ML estimates for materials that may not exist (not simulated directly)

[ML-r2SCAN+rVV10 with HSE06 band edges] Cr2AlC(0001) deposited on PtAs2(100) (remark: this method failed a lab check): electron barrier height = 0.29 eV
[ML-r2SCAN with HSE06's shift] amorphous La56Li35Si9 oxynitride with 35% N (remark: a learned potential made the glass; this method failed a lab check): estimated Tauc band gap = 3.10 eV
[ML-r²SCAN] CuNi8AgSe16 in R-3m: shear modulus = 24.2 GPa
[ML-r²SCAN] La14Y3Al3Cu8 in P3m1: bulk modulus B0 = 44.5 GPa
[ML-r2SCAN+D4] Ti12CN3O2 in Pm: formation energy = -1.52 eV atom⁻¹
[ML-r2SCAN+rVV10 with HSE06 band edges] Pd(100) deposited on In4Te3(010) (remark: this method failed a lab check): electron barrier height = 0.22 eV
[ML-r2SCAN+D3] amorphous Sb30Si20Ge21Se29 (remark: a learned potential made the glass): per-atom formation energy = -0.03 eV atom⁻¹
[ML-r²SCAN] face-centered cubic gold, dilute Al impurity: solution energy relative to the elemental solute = -0.82 eV
[ML-r²SCAN] In2HfWO8 in Cmmm: electron effective mass m* = 1.03 m₀
[ML-r2SCAN+rVV10 with HSE06 band edges] P-3m1 BaMg2As2(0001) on Immm LiC(112): valence band offset ΔEv (positive if lower in LiC) = 2.99 eV
[ML-r²SCAN] La3AsS6 in Cmc21: r2SCAN electronic dielectric constant = 6.08
[ML-r2SCAN+rVV10] P21/c Pt5Se4(001) on I41/a CaMoO4(001) (remark: this method failed a lab check): work of separation (WoS) = 0.40 J/m²
[ML-r2SCAN+rVV10] Ba2MnZnSe4 in P2/m, (Ba_Zn + Zn_Ba) defect complex, charge: 0: antisite pair formation energy (nearby sites) = 1.58 eV
[ML-r²SCAN] Ca3Ni4Ge4 in Immm, neutral V(Ca), Ca-rich: formation energy E_f = 3.18 eV
[ML-HSE06] Rh4Pt5 in Immm: estimated band gap Eg = 0.00 eV
[ML-r2SCAN+rVV10] a-Si0.86Al0.14OxNy (N/(N+O) = 0.32) (remark: a learned potential made the glass): Young modulus = 129 GPa
[ML-r2SCAN+rVV10 with HSE06 band edges] Cr(110)/ThO2(110) interface: electron barrier height = 2.03 eV
[ML-r²SCAN] NiTi4S8 in R-3m (remark: without LO-TO splitting): highest optical phonon frequency at Γ = 380 cm^-1
[ML-r2SCAN+rVV10 with HSE06 band edges] InSe monolayer/Mo(110) (remark: this method failed a lab check): electron barrier height = 1.00 eV
[ML-r2SCAN+rVV10] bilayer LiAlP2S6 (remark: this method failed a lab check): reversible work of separation per unit interface area = 0.230 J/m²
[ML-r2SCAN+rVV10] C12H14O2Te in P-1: electron effective mass m* = 4.2 m₀
[ML-r2SCAN+rVV10] Zn6Te5O in P31m, neutral V(Zn), Zn-rich: formation energy E_f = 1.76 eV
[ML-r2SCAN+rVV10] MnK in Fm-3m: estimated band gap Eg = 0.00 eV
[ML-HSE06] Ba2CaReO6 in P-1, Pd(O) (remark: further charges may be stable): transition level ε(0/-) measured from the VBM = 0.85 eV